Machine-learning estimates, not calculations

surrogate DFT-HSE06 run on monoclinic hafnium oxide (P2₁/c), Y(Hf)–Mo(Hf) complex (remark: shallow levels aren't counted) finished: (0/-1) CTL above the VBM = 3.48 eV
surrogate DFT-HSE06 run on alpha-Al2O3 (R-3c), Ag on Al's site next to Sn on Al's site finished: pairing energy for (Ag(Al)-Sn(Al))• from Ag(Al)× + Sn(Al)• (positive if bound) = 0.3 eV